Estimates from a network trained on simulations for materials that may not exist (not first-principles results):

According to ML-DFT (r2SCAN), VMn2 (I4/mmm) has an enthalpy of formation of -0.14 eV atom⁻¹.
At the ML-r2SCAN+rVV10 level, SrAc2Y2B6O16 (R3m) shows an enthalpy of formation of -3.28 eV atom⁻¹.
According to ML-DFT (r2SCAN), ScTaCoIrSi2 (Pmc2_1, #26) has an enthalpy of formation of -0.88 eV atom⁻¹.
At the ML-DFT (r2SCAN) level, Cs9In5Si7O26 (R3, #146) shows an enthalpy of formation of -2.41 eV atom⁻¹.